| Crystal | Symmetry | System | Method | Remark | Result |
|---|---|---|---|---|---|
| Mg4Cr3Sn2S10Cl14 | C2/m | - | ML-r²SCAN+rVV10 shifted to the HSE06 gap | - | refractive index at long wavelengths 2.06 |
| RbDyS2 | #166 | - | ML-r²SCAN+rVV10 and r²SCAN | - | mean longitudinal polar phonon 34.1 meV |
| TiGaGe | #189 | - | ML-r²SCAN | - | elastic constant (C12) 77 GPa |
| TeCa2Ag2 | #36 | - | ML-r²SCAN | - | plasmonic quality −ε1/ε2 at 633 nm 0.12 |
| HoFe2B2Ta | #139 | - | ML-r²SCAN | - | reflectance (633 nm) 54.3 % |
| amorphous Si-B-O-N (cation ratio Si:B = 76:24, N/(N+O) = 0.07) | - | - | ML-r²SCAN with HSE06's shift | a learned potential made the glass; this method failed a lab check | refractive index at 633 nm 1.490 |
| Bi2Se3 | R-3m | F on Se's site, in the growth that favours it most | ML-r²SCAN+rVV10 with HSE06 band edges | further charges may be stable | formation energy with Fermi level at valence band top (charge +1) 0.09 eV |
| LaY3Zn6Cu10N20 | #25 | - | ML-r²SCAN | - | largest atomic moment 0.252 μB |
| ZrTa2Ga2 | #139 | - | ML-r²SCAN | - | absorption of a small sphere in water (400 to 700 nm) 13.0 μm²/μm³ |
| FePtInAl | #47 | - | ML-r²SCAN | - | daylight through a 10 nm film 26.6 % |
| Pd12H14N4Al2 | #2 | - | ML-r²SCAN+rVV10 | - | universal anisotropy index 2.83 |
| BiCuO2 | Pbca | - | ML-r²SCAN+U | - | magnetisation 0.004 T |
| stannic chloride (SnCl4) | #14 | - | ML-r²SCAN+rVV10 shifted to the HSE06 gap | - | Abbe number 32.0 |
| Rb6SeI4 | #128 | - | ML-r²SCAN+rVV10 and r²SCAN | - | electron polaron binding 44 meV |
| boric oxide (B2O3) | #62 | - | ML-r²SCAN + SOC | - | valence spin splitting 0.00 meV |
| NiAuPd4 | #14 | - | ML-r²SCAN | - | resistivity times mean free path along worst axis 14.7 ×10⁻¹⁶ Ω m² |